Rough figures, taken from calculations and perturbed at random

monoclinic hafnium(IV) oxide, In replacing Hf paired with Al replacing Hf; approximate HSE06 hybrid DFT (remark: the host may rearrange around Al_Hf–In_Hf(+1); a lower state of Al_Hf–In_Hf(+1) may be missing; the host may rearrange around Al_Hf–In_Hf(0)); (0/+) charge transition level above the VBM 0.48 eV
monoclinic ZrO2 (P21/c), Mg on Zr's site next to Nb on Zr's site; approximate HSE06 hybrid DFT (remark: the host may rearrange around Mg_Zr–Nb_Zr(+2); the host may rearrange around Mg_Zr–Nb_Zr(+1)); (+/2+) charge transition level above the VBM 0.94 eV